Machine-learning estimates, not calculations

Q: What does estimated HSE give for the germanium–sodium complex (GeSi–NaSi) in β-silicon nitride?
A: The binding energy (positive if they attract) (Fermi level at mid-gap) is -0.04 eV.

Task: estimate the ML-estimated HSE result for the aluminum–sulfur complex (AlHf–SO) in ferroelectric orthorhombic hafnium oxide.
Answer: binding energy (positive if they attract) (Al_Hf(-1) + S_O(+2) → Al_Hf–S_O(+1)) 1.85 eV